Surrogate-model predictions

According to ML-HSE, B on Si's site next to Mg on Si's site in 3C-SiC in F-43m has a pair binding energy (energy cost of separating the pair) for B_Si[-] + Mg_Si[-] → (B_Si–Mg_Si)[2-] of 0.01 eV.